Estimates from a network trained on simulations for real and hypothetical materials (not simulated directly)

We ran ML-HSE06 on ZrU₂O₈ (C2/c) and found that its sub-bandgap reflectance is 0.132. When Ba2(BO3)Cl (P21/c) is calculated with ML-r²SCAN, the sub-bandgap reflectance is 0.071. When CaNi₇O₁₄ (P-3) is calculated with ML-r2SCAN+U and HSE06, the sub-bandgap reflectance is 0.199. When Cs₂TlNbS₄ (C2/m) is calculated with ML-r2SCAN and r2SCAN+rVV10, the sub-bandgap reflectance is 0.121. We ran ML-HSE06 on YCo₂F₉ (C2) and found that its sub-bandgap reflectance is 0.0469. When Sc₂IrO₆ (P-31m) is calculated with ML-HSE06, the sub-bandgap reflectance is 0.212. We ran ML-HSE06 on KRbH₂O₂ (Cmc2₁) and found that its sub-bandgap reflectance is 0.0426. When Tl₂PbSmS₄ (C2/c) is calculated with ML-HSE06, the sub-bandgap reflectance is 0.230. When OsF₂ (I4/mmm) is calculated with ML-r²SCAN, the sub-bandgap reflectance is 0.129. When Cu₂CdP₂S₆ (C2/c) is calculated with ML-HSE06, the sub-bandgap reflectance is 0.176. We ran ML-HSE06 on Sc2SiO5 (Pnma) and found that its sub-bandgap reflectance is 0.095. We ran ML-HSE06 on YScMoO₆ (P312) and found that its sub-bandgap reflectance is 0.132. We ran ML-r2SCAN and r2SCAN+rVV10 on CaLaAgSe3 (P21/m) and found that its sub-bandgap reflectance is 0.201. We ran ML-r²SCAN on KLi2VTe4 (Ama2) and found that its sub-bandgap reflectance is 0.187. We ran ML-r²SCAN on YP5 (P21/m) and found that its sub-bandgap reflectance is 0.290. We ran ML-r²SCAN on RaMgP3O2N5 (P21/c) and found that its sub-bandgap reflectance is 0.100. We ran ML-HSE06 on V₂WO₈ (Cmm2) and found that its sub-bandgap reflectance is 0.145. We ran ML-r²SCAN on Sr2Ac2SiGeO9 (P21) and found that its sub-bandgap reflectance is 0.088. When Ag₂BeSnSe₂S₂ (Fmm2) is calculated with ML-r2SCAN and r2SCAN+rVV10, the sub-bandgap reflectance is 0.222. We ran ML-HSE06 on NaLi₂SbO₄ (Pmn2₁) and found that its sub-bandgap reflectance is 0.0618. We ran ML-HSE06 on Sr₂₃Ca₈CuO₃₂ (Pmmm) and found that its sub-bandgap reflectance is 0.086. We ran ML-r²SCAN on K₂SO₄ (Pnma) and found that its sub-bandgap reflectance is 0.0411. We ran ML-r2SCAN+U and HSE06 on KAg₂ErV₂O₈ (P-3) and found that its sub-bandgap reflectance is 0.098. We ran ML-HSE06 on Ba3Pd2PtS6 (C2/c) and found that its sub-bandgap reflectance is 0.196. We ran ML-r2SCAN and r2SCAN+rVV10 on Li₂BaTe₂ (P-3m1) and found that its sub-bandgap reflectance is 0.146. When Sr2MgUTe6 (P21/c) is calculated with ML-r²SCAN, the sub-bandgap reflectance is 0.274. We ran ML-HSE06 on Sn₂SiS₆ (C2/c) and found that its sub-bandgap reflectance is 0.150. We ran ML-HSE06 on V2Hg3S3O15 (P21) and found that its sub-bandgap reflectance is 0.087. We ran ML-r2SCAN and r2SCAN+rVV10 on KGaCl₄ (Pnna) and found that its sub-bandgap reflectance is 0.0538. We ran ML-PBEsol+U on SnMnTiO₄ (Imma) and found that its sub-bandgap reflectance is 0.197. We ran ML-r²SCAN on Sb₂O(SeO₄)₂ (P4₁2₁2) and found that its sub-bandgap reflectance is 0.103. When Pb5HfTi4O15 (Cm) is calculated with ML-HSE06, the sub-bandgap reflectance is 0.164.